Machine-learning estimates, not calculations

We ran estimated r²SCAN+rVV10 on P6<sub>3</sub>/mcm Ti<sub>5</sub>Si<sub>3</sub>(10-11) grown on Pnma SnSe(100) (remark: this method failed a lab check: work of separation) and found that its W<sub>sep</sub> is 2.19 J/m2. When P-3m1 Ba<sub>3</sub>MgNb<sub>2</sub>O<sub>9</sub>(10-12) grown on Pm-3m BaSnO<sub>3</sub>(100) is calculated with estimated r²SCAN+rVV10, the W<sub>sep</sub> is 1.47 J/m2. When N-terminated ε-TaN-structured TaN(11−21) with a Ga(010) overlayer is calculated with estimated r²SCAN+rVV10 (remark: this method has passed no lab check, and failed one on pairs that react), the W<sub>sep</sub> is 2 J/m2. When Fm-3m Ag(111) grown on Pm-3m VTc(111) is calculated with estimated r²SCAN+rVV10, the W<sub>sep</sub> is 2.73 J/m2. We ran estimated r²SCAN+rVV10 on P4<sub>2</sub>/mnm SnO<sub>2</sub>(101) grown on Pnna SnWO<sub>4</sub>(010) and found that its W<sub>sep</sub> is 1 J/m2. When C2/m CoGe(110) grown on I-4 Cu<sub>2</sub>ZnSnS<sub>4</sub>(100) is calculated with estimated r²SCAN+rVV10 (remark: this method failed a lab check: work of separation), the W<sub>sep</sub> is 1.82 J/m2. When P6222 NbGe2(0001) on I-4 Ni3P(101) is calculated with estimated r²SCAN+rVV10, the W<sub>sep</sub> is 3.1 J/m2. We ran estimated r²SCAN+rVV10 on P4/mmm CuAu(001) on I4/mmm MoSi2(001) and found that its W<sub>sep</sub> is 3.63 J/m2.